Rough figures, taken from calculations and perturbed at random.

The migration barrier (in all three dimensions) that approximate r2SCAN meta-GGA assigns to Mn migration by the interstitial mechanism in MgO (Fm-3m, rock-salt, charge +2, unpaired electrons: 5) is about 0.49 eV.
For Sn in place of Ga or In at the interface of In0.5Ga0.5As on InP(001) (1.43×10¹⁴ per cm²), we find the approximate HSE06 hybrid DFT partition energy (inside In0.5Ga0.5As less inside InP) to be -0.3 eV.
What does approximate PBE0 give for the transition level above valence band (0/-2) of B on Si's site next to Si on N's site in β-Si3N4 (P63/m) (remark: B_Si–Si_N(0) can rearrange into a lower defect; B_Si–Si_N(-2) can rearrange into a lower defect; B_Si–Si_N can rearrange into a lower defect)? about 4.25 eV.
Next is an Ir Σ13(320) GB with Cl substituted for Ir at the open site, where approximate r2SCAN meta-GGA puts the segregation energy per defect at -3.3 eV.
